Q: What does ML-r2SCAN with HSE06's shift give for amorphous (TiO2)0.844(Al2O3)0.111(SrO)0.044 (remark: a learned potential made the glass; this method failed a lab check)?
A: The predicted Tauc bandgap E_g is 4.09 eV.

Q: What does ML-r2SCAN+rVV10 give for AcRbSe4Si in #11?
A: The compression modulus is 24.2 GPa.

Q: What does ML-r2SCAN meta-GGA give for CaY4Ge3O13 in P63?
A: The predicted band-gap energy is 4.58 eV.

Task: estimate the ML-r2SCAN meta-GGA result for F46H2K15Rb6Rh9 in #41.
Answer: valence-band hole effective mass 48 m₀

Q: What does ML-r2SCAN+rVV10 give for Ba3CaHf4HgO14Ra in #2?
A: The compression modulus is 150 GPa.

Task: estimate the ML-r2SCAN meta-GGA result for the interface between AgSr and amorphous ZrO2 (remark: a learned potential made the glass; this method failed a lab check).
Answer: metal gate effective work function 3.54 eV

Q: What does ML-r2SCAN+U+rVV10 give for As2Te in Cmcm?
A: The shear modulus is 20.3 GPa.

Task: estimate the ML-r2SCAN+rVV10 result for a-As12Sb13Se69Te6 (remark: a learned potential made the glass).
Answer: mass density 4.75 g/cm^3

Q: What does ML-r2SCAN+rVV10 give for amorphous Bi34Ta27Te23Hf16 oxide (remark: a learned potential made the glass)?
A: The mass density is 7.65 g/cm^3.

Task: estimate the ML-r2SCAN meta-GGA result for the (001) surface of Ta2ON2 in P2/m.
Answer: E_surf 1.38 J/m2

Task: estimate the ML-r2SCAN+rVV10 with HSE06 band edges result for Se incorporated on the As sublattice in As4Ba3Si2 in #15 (remark: further charges may be stable).
Answer: (0/+1) charge transition level above the VBM 1.31 eV

Task: estimate the ML-OFR2 result for Ga4Ni2RhY in #166.
Answer: predicted band-gap energy 0.00 eV

Task: estimate the ML-r2SCAN+rVV10 with HSE06 band edges result for monolayer ZrS3 on Td-WTe2 (remark: this method failed a lab check).
Answer: Schottky barrier Φ_n 0.20 eV

Task: estimate the ML-r2SCAN+rVV10 result for Ba8Cu2Rh in #12.
Answer: shear modulus 5.4 GPa

Task: estimate the ML-r2SCAN+rVV10 result for orthorhombic Nb3B4(001) deposited on tetragonal SnO2(100) (remark: this method failed a lab check).
Answer: ideal work of separation 3.83 J/m2

Q: What does ML-r2SCAN+rVV10 give for Br9Nb2Rb5S4 in #71?
A: The valence-band hole effective mass is 2.88 m₀.

Q: What does ML-r2SCAN meta-GGA give for the a-SiO2/a-HfO2 heterostructure with a ternary oxide interlayer of 50 cation% Dy and 50 cation% Ti at a cation sheet density of 10.9×10¹⁴ cm⁻² (remark: a learned potential made the glass; this method failed a lab check; the HfO2 is largely crystalline)?
A: The ΔVt is -0.193 V.

Task: estimate the ML-r2SCAN meta-GGA result for the interface between crystalline W3Nb and amorphous HfO2, with 4.5 O/nm² at the interface (remark: a learned potential made the glass; this method failed a lab check).
Answer: metal gate effective work function 4.08 eV

Task: estimate the ML-r2SCAN meta-GGA result for ClF2Pr (0001) in #166.
Answer: E_surf 0.15 J/m2

Task: estimate the ML-r2SCAN meta-GGA result for the Ca impurity in Ru at T = 550 K.
Answer: intergranular segregation free energy -1.16 eV

Task: estimate the ML-r2SCAN meta-GGA result for Y6Sc4Te3O21 in C2 (remark: without LO-TO splitting).
Answer: top zone-centre optical mode 712 cm⁻¹

Q: What does ML-HSE06 hybrid DFT give for a-SiLaOxNy (Si:La = 91:9, O:N = 73:27) (remark: a learned potential made the glass)?
A: The predicted band gap E_g including band-tail states is 4.57 eV.

Q: What does ML-r2SCAN+rVV10 give for HgK2Mg4Rb3Sb5 in #2 (temperature: 300)?
A: The κ_L (avg., isotopically pure, 300 K, r2SCAN-BTE) is 0.63 W/m-K.

Q: What does ML-r2SCAN meta-GGA give for Ta in Au at 500 K?
A: The intergranular segregation free energy is -0.17 eV.